# Machine-learning estimates

crystal, space group, functional, result
Zr4SnC2Se, P-6m2, ML-r2SCAN meta-GGA, ω_p 3.8 eV
Pd4CdSi2, P42/mnm, ML-r2SCAN meta-GGA, ω_p 4.7 eV
SrTl7Ni4Sn3Bi, I4/mmm, ML-r2SCAN meta-GGA, ω_p 3.5 eV
Mg4Zn2Sn, R-3m, ML-r2SCAN meta-GGA, ω_p 6.1 eV
Ba2Cd6Sn3, P-62m, ML-r2SCAN meta-GGA, ω_p 2.3 eV
Zr6MoZn5, Immm, ML-r2SCAN meta-GGA, ω_p 2.4 eV
SrLa2Mo4N8, Immm, "ML-r2SCAN, from the Fermi surface", ⟨ω_p⟩ 2.9 eV
Tb2Pd3Ga4Sn, P-4m2, ML-r2SCAN meta-GGA, ω_p 4.8 eV
In4Fe12Si3Pd26S3, P-43n, ML-r2SCAN meta-GGA, ω_p 2.5 eV
V7SbTeS7, P63/mmc, ML-r2SCAN meta-GGA, ω_p 1.3 eV
Zr2RhPd5, Pbam, ML-r2SCAN meta-GGA, ω_p 3.6 eV
Y2Ta2MnInMo2, P-1, ML-r2SCAN meta-GGA, ω_p 2.2 eV
Zr5Os3C, I4/mmm, ML-r2SCAN meta-GGA, ω_p 3.2 eV
Ni6Pd14Rh7, P-31m, ML-r2SCAN meta-GGA, ω_p 4.8 eV
MgAl5GaNiAg, Cm, ML-r2SCAN meta-GGA, ω_p 5.3 eV
C2Ni6Rh, P-3m1, ML-r2SCAN meta-GGA, ω_p 3.5 eV
Sn2Co2Al, Immm, ML-r2SCAN meta-GGA, ω_p 4.1 eV
Y6Ru5Ga, Immm, ML-r2SCAN meta-GGA, ω_p 4.3 eV
Zr2AuC, Pmm2, ML-r2SCAN meta-GGA, ω_p 3.5 eV
Mg8Ir2In, C2/m, ML-r2SCAN meta-GGA, ω_p 4.3 eV
MnGaPo2, P21/m, ML-r2SCAN meta-GGA, ω_p 1.8 eV
La6Al4Ga2SiMo4, P21/c, ML-r2SCAN meta-GGA, ω_p 1.5 eV
W3In, Cmmm, ML-r2SCAN meta-GGA, ω_p 4.7 eV
Y2MoRu3, P-3m1, ML-r2SCAN meta-GGA, ω_p 3.6 eV